{"compound": "trigonal Pb3Mg3WO6(PO4)2", "space_group": "P321, #150", "method": "ML-HSE06", "predicted band-gap energy [eV]": 4.6}